Calculated results with some random noise added

With approximate HSE06, we obtain for a nearest-neighbor Al_Hf–Lu_Hf pair in monoclinic HfO2 (remark: the host may rearrange around Al_Hf–Lu_Hf(+1); a lower state of Al_Hf–Lu_Hf(+1) may be missing; the host may rearrange around Al_Hf–Lu_Hf(0)) a charge-state transition level (+1/0) referenced to the VBM of 1.56 eV.
With approximate HSE06, we obtain for a nearest-neighbor Li_Ga–Mn_Ga pair in wurtzite GaN (space group P63mc) a charge-state transition level (+1/0) referenced to the VBM of 0.82 eV.